Values estimated by a neural network for known or invented materials (not calculations)

ML-r²SCAN predicts that ZrRuSi on AlGaAs2(001) has an interface energy E_int of 0.71 J/m2.
ML-r²SCAN predicts that CaSi on GaSb(110) has an interface energy E_int of -0.28 J/m2.
ML-HSE06 + SOC predicts that the interface of In₀.₇₅Al₀.₁₈₇₅Ga₀.₀₆₂₅P with Al₀.₁₂₅Ga₀.₈₇₅As₀.₈₇₅Sb₀.₁₂₅ on GaSb(001) (remark: this method failed a lab check) has a hole barrier from In₀.₇₅Al₀.₁₈₇₅Ga₀.₀₆₂₅P into Al₀.₁₂₅Ga₀.₈₇₅As₀.₈₇₅Sb₀.₁₂₅ of -0.57 eV.
ML-r²SCAN gives crystalline Cu on a ZrO₂ substrate (remark: a learned potential made the glass; this method failed a lab check) an eWF of 4.18 eV.
ML-r2SCAN+rVV10 predicts that glassy Ge₁₀Se₆₁Te₂₉ (remark: a learned potential made the glass) has an elastic modulus (E) of 15.3 GPa.
ML-r2SCAN with HSE06's shift gives amorphous In10Sb18As6Se66 (remark: a learned potential made the glass; this method failed a lab check) a predicted Tauc gap energy ET of 1.36 eV.
an ML model of a learned potential gives glassy As₃₅Si₆₅ a volumetric mass density of 3.81 g/cm³.
ML-r²SCAN predicts that Nb₃N [Fddd] has a predicted bandgap energy of 0.00 eV.
ML-QSGW gives BiAg₂GeO₅ [P1̄] a predicted bandgap energy of 2.01 eV.
ML-r2SCAN+rVV10 with HSE06 band edges predicts that IrF₃(101̄1) on a KNdTe₂(101̄4) substrate (remark: 4f levels left out) has a hole barrier from IrF₃ into KNdTe₂ of -1.00 eV.
ML-r2SCAN+rVV10 predicts that Mn₃ZrGd₃K₇Te₁₃ [P2₁] has a hole mass of 2.04 m_0.
ML-r²SCAN predicts that Al₂Ba₃O₆ [I4/mmm] (remark: without LO-TO splitting) has a maximum zone-center phonon frequency (no LO-TO splitting) of 643 cm-1.